According to ML-r2SCAN+rVV10, the PtF4(100)/cubic TaN(100) interface, fit 2 (remark: this method failed a lab check) has an interface separation energy of 4.28 J/m².
According to ML-r2SCAN+rVV10, the Cr5B3(001)/BaHfN2(001) interface (remark: this method failed a lab check) has an interface separation energy of 1.94 J/m².
At the ML-r2SCAN+rVV10 level, the Sr2Si(100)/CdCl2(0001) interface, fit 2 (remark: this method failed a lab check) shows an interface separation energy of 0.56 J/m².
At the ML-r2SCAN+rVV10 level, the hexagonal GaN(11-20)/hexagonal CdS(11-20) interface (remark: this method failed a lab check) shows an interface separation energy of 0.99 J/m².
According to ML-r2SCAN+rVV10, the Sb2Te3(0001)/PtIn2(110) interface (remark: this method failed a lab check) has an interface separation energy of 0.67 J/m².
At the ML-r2SCAN+rVV10 level, the BaZnO2(01-12)/Si3Ge(112) [diamond structure (110)] interface (remark: this method failed a lab check) shows an interface separation energy of 2.18 J/m².
According to ML-r2SCAN+rVV10, Fm-3m BaO(100) on Pm-3m RuAl(110), fit 4 (remark: this method failed a lab check) has an interface separation energy of 1.19 J/m².
At the ML-r2SCAN+rVV10 level, the Ag2GeO3(001)/TmNiSb(110) interface, fit 2 (remark: this method failed a lab check) shows an interface separation energy of 2.68 J/m².
At the ML-r2SCAN+rVV10 level, the TaRuSb(110)/Ni(110) interface, fit 4 (remark: this method failed a lab check) shows an interface separation energy of 4.05 J/m².
At the ML-r2SCAN+rVV10 level, P63/mmc Ti2AlC(0001) on P2/c MgWO4(010) (remark: this method failed a lab check) shows an interface separation energy of 2.64 J/m².
According to ML-r2SCAN+rVV10, the Te(10-10)/hexagonal MoS2(0001) interface, fit 2 (remark: this method failed a lab check) has an interface separation energy of 0.25 J/m².
According to ML-r2SCAN+rVV10, the InSb(110)/CuGaS2(101) interface (remark: this method failed a lab check) has an interface separation energy of 0.61 J/m².
According to ML-r2SCAN+rVV10, the ZnF2(100)/PbS(100) interface (remark: this method failed a lab check) has an interface separation energy of 0.38 J/m².
At the ML-r2SCAN+rVV10 level, the BiOBr(001)/Si(111) interface, fit 4 (remark: this method failed a lab check) shows an interface separation energy of 0.45 J/m².
At the ML-r2SCAN+rVV10 level, Im-3m Ra(111) on Cmmm BiTi8O7(010) (remark: this method failed a lab check) shows an interface separation energy of 1.12 J/m².
At the ML-r2SCAN+rVV10 level, the CaAl4O7(110)/tetragonal BaTiO3(100) interface (remark: this method failed a lab check) shows an interface separation energy of 2.18 J/m².